Estimated by a model fitted to DFT

- Nb(110) [Im-3m]/Ca4P2O(101) [I4/mmm]: estimated r²SCAN+rVV10 (remark: this method failed a lab check: work of separation) work of separation (WoS) 1.8 J m-2